Estimated by a model fitted to DFT

FePt (001) on top of Li<sub>3</sub>N (11-20)
functional: ML-r2SCAN+rVV10
remark: this method failed a lab check: work of separation
work of separation: 2.55 J/m²

P-3m1 CaI2(0001) on Pnna BiNbO4(010)
functional: ML-r2SCAN+rVV10
work of separation: 0.2 J/m²

TmIn<sub>3</sub> (111) on top of MgSb<sub>2</sub>O<sub>6</sub> (001)
functional: ML-r2SCAN+rVV10
remark: this method failed a lab check: work of separation
work of separation: 3 J/m²

Fm-3m Co2FeAl(111) on I4/m Ti4O5(100)
functional: ML-r2SCAN+rVV10
work of separation: 4.22 J/m²

HfSe<sub>3</sub> (10-1) on top of YPtSb (110)
functional: ML-r2SCAN+rVV10
work of separation: 1.16 J/m²

P42/mnm RuO2(100) on P-3m1 CaI2(0001)
functional: ML-r2SCAN+rVV10
remark: this method failed a lab check: work of separation
work of separation: 0.27 J/m²

Sr<sub>2</sub>Sn (001) on top of SiS<sub>2</sub> (010)
functional: ML-r2SCAN+rVV10
work of separation: 0.46 J/m²

NiSi (011) on top of MgAu (100)
functional: ML-r2SCAN+rVV10
work of separation: 2.55 J/m²

Cmcm ScGe2(010) on P4/nmm TmOI(001)
functional: ML-r2SCAN+rVV10
remark: this method failed a lab check: work of separation
work of separation: 0.79 J/m²

Fe<sub>3</sub>Si (110) on top of Y<sub>2</sub>C<sub>3</sub> (110)
functional: ML-r2SCAN+rVV10
work of separation: 2.3 J/m²

C2/m TaSb2(20-1) on Pm-3m BaMoO3(100)
functional: ML-r2SCAN+rVV10
work of separation: 1.15 J/m²

AgGaSe<sub>2</sub> (110) on top of SrMg<sub>2</sub>Sb<sub>2</sub> (0001)
functional: ML-r2SCAN+rVV10
work of separation: 0.66 J/m²

tetragonal BaTiO<sub>3</sub> (210) on top of SnSe (100) [Pnma]
functional: ML-r2SCAN+rVV10
work of separation: 0.78 J/m²

Im-3m Nb(110) on P2/c ScNbO4(010)
functional: ML-r2SCAN+rVV10
remark: this method failed a lab check: work of separation
work of separation: 2.13 J/m²

ferroelectric orthorhombic HfO<sub>2</sub> (100) on top of AlN (10-10)
functional: ML-r2SCAN+rVV10
work of separation: 2.26 J/m²

MoN (10-11) on top of Pt<sub>3</sub>Ge (112)
functional: ML-r2SCAN+rVV10
work of separation: 3.23 J/m²